a film of Ti3Ru on a-HfSiO4 was studied in ML-r²SCAN (remark: a learned potential made the glass; this method failed a lab check), where its effective work function equals 3.96 eV.
a film of crystalline WAlC2 on a-HfO2, with 7 interfacial O atoms per nm² was studied in ML-r²SCAN (remark: a learned potential made the glass; this method failed a lab check), where its effective work function equals 4.12 eV.
Within ML-r²SCAN, a film of crystalline Nb3MoC4 on a-HfSiO4, with 4.5 interfacial O atoms per nm² (remark: a learned potential made the glass; this method failed a lab check) is found to have an effective work function of 4.39 eV.
Within ML-r²SCAN, a film of Zr3Ir on a-ZrO2, with 7 interfacial O atoms per nm² (remark: a learned potential made the glass; this method failed a lab check) is found to have an effective work function of 3.57 eV.
W3Ru on amorphous ZrO2 was studied in ML-r²SCAN (remark: a learned potential made the glass; this method failed a lab check), where its effective work function equals 4.14 eV.
a film of PbTi on a-Al2O3 was studied in ML-r²SCAN (remark: a learned potential made the glass; this method failed a lab check), where its effective work function equals 4.08 eV.
a film of MoV on a-ZrO2, with 7 interfacial O atoms per nm² was studied in ML-r²SCAN (remark: a learned potential made the glass; this method failed a lab check), where its effective work function equals 4.26 eV.
Cr3Ca on amorphous HfO2 was studied in ML-r²SCAN (remark: a learned potential made the glass; this method failed a lab check), where its effective work function equals 3.28 eV.
AuPd on amorphous HfSiO4 with 2 O/nm² between them was studied in ML-r²SCAN (remark: a learned potential made the glass; this method failed a lab check), where its effective work function equals 5.90 eV.
Within ML-r²SCAN, largely disordered Tc3Sr on amorphous HfO2 with 4.5 O/nm² between them (remark: a learned potential made the glass; this method failed a lab check) is found to have an effective work function of 3.59 eV.
Within ML-r²SCAN, a film of crystalline W3Zr on a-ZrO2 (remark: a learned potential made the glass; this method failed a lab check) is found to have an effective work function of 3.76 eV.
a film of crystalline MoNiC2 on a-ZrO2 was studied in ML-r²SCAN (remark: a learned potential made the glass; this method failed a lab check), where its effective work function equals 4.24 eV.